Within ML-DFT-r2SCAN, TiBaGe₂O₇ (Cmcm, #63) is found to have a high-frequency relative permittivity of 3.59. Within ML-DFT-r2SCAN, B₂CrI₆ (P1, #1) is found to have an electronic part of the relative permittivity at the r²SCAN level of 4.40. Ga₄Sc₂SrGeO₁₂ (P1̄, #2) was studied in ML-DFT-r2SCAN, where its high-frequency relative permittivity equals 3.48. Within ML-DFT-HSE06, Hg₂Sn₆SbP₃O₁₂F₄ (P1̄, #2) is found to have a high-frequency relative permittivity of 3.90. BaGa2Ge2O8 (C2/c) was studied in ML-DFT-HSE06, where its high-frequency relative permittivity equals 2.74. Within ML-DFT-HSE06, Mn₂TiZrCa₄O₁₂ (P2₁/m, #11) is found to have a high-frequency relative permittivity of 5.42. Within ML-r2SCAN and r2SCAN+rVV10, CdMg₂Rb₈K₄P₆ (P3m1, #156) is found to have a high-frequency relative permittivity of 5.36. Within ML-DFT-r2SCAN, Si₉SnGe₂Se₁₈ (R3, #146) is found to have an electronic part of the relative permittivity at the r²SCAN level of 5.91.